A fitted model's guesses for real and hypothetical materials:

With ML-r²SCAN with HSE06's shift, we obtain for amorphous Sr-Se-Si (30 at.% Se and 10 at.% Si, balance Sr) (remark: a learned potential made the glass; this method failed a lab check) an estimated Tauc gap of 1.92 eV.

With ML-r²SCAN with HSE06's shift, we obtain for amorphous hafnium aluminum zirconium oxynitride (Hf0.52Al0.27Zr0.21O0.746N0.746) (remark: a learned potential made the glass; this method failed a lab check) an estimated Tauc gap of 3.32 eV.

With ML-r²SCAN with HSE06's shift, we obtain for amorphous B50Al25Si25 oxynitride with 50% N (remark: a learned potential made the glass; this method failed a lab check) an estimated Tauc gap of 4.95 eV.

Calculations on amorphous La0.55Mg0.31Ca0.14O1.28 with ML-r²SCAN with HSE06's shift (remark: a learned potential made the glass; this method failed a lab check) yield an estimated Tauc gap of 4.86 eV.

Calculations on amorphous silicon calcium oxynitride (Si0.93Ca0.07O0.772N0.772) with ML-r²SCAN with HSE06's shift (remark: a learned potential made the glass; this method failed a lab check) yield an estimated Tauc gap of 5.10 eV.

Calculations on amorphous aluminum silicon oxynitride (Al0.87Si0.13O0.832N0.489) with ML-r²SCAN with HSE06's shift (remark: a learned potential made the glass; this method failed a lab check) yield an estimated Tauc gap of 4.67 eV.

With ML-r²SCAN with HSE06's shift, we obtain for amorphous Al0.88Si0.12Ox (remark: a learned potential made the glass; this method failed a lab check) an estimated Tauc gap of 5.71 eV.

With ML-r²SCAN with HSE06's shift, we obtain for amorphous Zr0.63Bi0.23K0.14O1.68 (remark: a learned potential made the glass; this method failed a lab check) an estimated Tauc gap of 4.00 eV.

With ML-r²SCAN with HSE06's shift, we obtain for amorphous Si0.82Li0.18Ox (remark: a learned potential made the glass; this method failed a lab check) an estimated Tauc gap of 7.29 eV.

Calculations on amorphous Ti54Fe24Si22 oxide with ML-r²SCAN with HSE06's shift (remark: a learned potential made the glass; this method failed a lab check) yield an estimated Tauc gap of 4.12 eV.

With ML-r²SCAN with HSE06's shift, we obtain for amorphous silicon lanthanum oxynitride (Si0.51La0.49O1.602N0.102) (remark: a learned potential made the glass; this method failed a lab check) an estimated Tauc gap of 5.48 eV.

Calculations on amorphous titanium magnesium silicon oxynitride (Ti0.58Mg0.33Si0.09O0.717N0.636) with ML-r²SCAN with HSE06's shift (remark: a learned potential made the glass; this method failed a lab check) yield an estimated Tauc gap of 3.19 eV.